Estimates, from a fitted model

For each compound: ML-estimated work function φ [electronvolts]; ML-estimated volume per atom [Å^3]; ML-estimated hardness [GPa]
BaCoSeCl (P4/nmm, tetragonal) = 3.84 24.3 2.0
BaAg2Se2 = 4.31 25.9 0.8
TaNi2Se2 = 4.90 16.80 3.3
Sm0.57Ca0.43MnO3 = 4.95 11.11 11
SnBr3 (P3112, trigonal) = 5.04 35.1 0.54
ScPSe4 = 5.27 25.1 1.9
P0.1Sb0.9 = 4.56 29.0 1.0
ZrGa2O5 = 4.82 11.44 11